Within ML-r2SCAN+rVV10, a tetragonal Bi2O2Se(101)/cubic LaRh2(111) stack (remark: this method failed a lab check) is found to have a work of separation of 2.42 J/m².
Within ML-r2SCAN+rVV10, a L12 VIr3(100)/cubic GaSb(100) stack (remark: this method failed a lab check) is found to have a work of separation of 3.56 J/m².